Learned estimates of DFT results for materials that may not exist:

amorphous Y47Al27Hf26 oxide by ML-r²SCAN (remark: a learned potential made the glass) => low-frequency dielectric constant 16.5
Mg3TeS2 in Fdd2, manganese substitutional on magnesium, under the most favorable growth conditions for the defect by ML-r2SCAN+rVV10 with HSE06 band edges (remark: further charges may be stable) => E_form (EF at midgap) -0.03 eV
β-AlInxGa1−xO3 (x = 0.5)/β-Al0.5In0.25Ga1.25O3, (010) orientation, at the in-plane lattice constant of β-Al0.25In0.5Ga1.25O3 by an ML model of a dielectric-dependent hybrid+SOC (remark: this method failed a lab check) => valence band lineup (β-AlIn0.5Ga0.5O3 measured from β-Al0.5In0.25Ga1.25O3) -0.19 eV
Gd3In5O12 in P1 by ML-r²SCAN => hole effective mass 6.3 m0
LaOs2 on O-terminated diamond(001) by ML-r²SCAN => areal energy density of the interface -4.26 J m-2
Hf3Mg4Sc12N16 in Cc by ML-r²SCAN => G-modulus 150 GPa
Fe4O9 in I-43m by ML-r²SCAN => G-modulus 21.7 GPa
Th3Ni3As4 in I-43d, at 300 K by ML-r2SCAN+rVV10 => κ_lat without phonon-isotope scattering 3.3 W/(m·K)
GeSi2As3 in C2/m, oxygen substitutional on arsenic, under the most favorable growth conditions for the defect by ML-r2SCAN+rVV10 with HSE06 band edges (remark: further charges may be stable) => E_form (EF at midgap) 2.69 eV
Ag3In2BiSe6 in C2 by ML-r2SCAN+rVV10 => hole effective mass 0.49 m0
InxGa1−xAs (x = 0.5625)/InxAl1−xAs (x = 0.3125), (001) orientation, at the in-plane lattice constant of GaSb by ML-HSE06+SOC (remark: this method failed a lab check) => valence band lineup (In0.5625Ga0.4375As measured from In0.3125Al0.6875As) 0.24 eV
amorphous Sb18K39S43 by ML-r2SCAN+rVV10 (remark: a learned potential made the glass) => elastic modulus 20.4 GPa
Pd6GaTe in P4/mmm by ML-r²SCAN => bare plasma frequency ωpl 3.12 eV
(001) SiAsS surface in P-1 by ML-r2SCAN+rVV10 => ionisation energy 5.61 eV
Rb4Pu2U2Ta2Sb5S20 in Cm by ML-r2SCAN+rVV10 => formation energy from the elements -1.23 eV per atom
Ba3LaRuGaO9 in P6_3mc, at T = 300 K by ML-r²SCAN => κ_lat without phonon-isotope scattering 1.25 W/(m·K)
Sc2Mo3N4 in P-3m1, (10-12) surface by ML-r²SCAN => vacuum work function 3.26 eV
AsH4AgMoO4 in I-4 by ML-HSE => high-frequency dielectric constant 3.33
PtSi/GaN(10-10) stack by ML-r²SCAN => areal energy density of the interface 1.01 J m-2
TiO(SeO4) in C2/c, antimony substitutional on titanium, under the most favorable growth conditions for the defect by ML-r2SCAN with HSE06 band edges (remark: further charges may be stable) => E_form (EF at midgap) -0.07 eV
NaNp4O12 in P-1, oxygen self-interstitial by ML-HSE (remark: further charges may be stable) => (0/+) CTL above the VBM 1.05 eV
Ca4Hf7MnN7 in Cmmm by ML-r²SCAN => formation energy from the elements -1.36 eV per atom
Ru2Si(010)/Cs2ZrBr6(110) (Fm-3m) stack by ML-r2SCAN+rVV10 (remark: this method failed a lab check) => ideal work of separation 0.42 J m-2
Ge in the Cu matrix (T = 500 K) by ML-r²SCAN => ΔG_seg at grain boundaries -0.39 eV
amorphous Ta75Si25 oxide by ML-r2SCAN with HSE06's shift (remark: a learned potential made the glass; this method failed a lab check) => estimated Tauc band gap 4.85 eV
(0001) K2Zr(BO3)2 surface in R-3m by ML-RPBE => Ead of O using RPBE 3.41 eV
amorphous 85.2SiO2–9.3Sc2O3–5.5TiO2 (mol%) by ML-r²SCAN (remark: a learned potential made the glass) => estimated band gap including tail states 3.79 eV
ZrGe2/diamond(111) stack by ML-r²SCAN => areal energy density of the interface 2.72 J m-2
(001) MnIr2Al4 surface in Immm by an ML model of the study of adsorption in HSE06 (starting from r2SCAN's structures) => DFT-HSE06 adsorption energy of atomic chlorine -1.61 eV
a-Si0.88Al0.12O1.411N0.353 by an ML model of a learned potential => density (d) 2.46 g/cm3
MgCd4Se5 in I-4, neutral selenium vacancy, Se-rich by ML-r²SCAN => formation energy 3.06 eV
(101) AlTeF surface in P4_2/mmc by ML-r²SCAN => ionisation energy 5.99 eV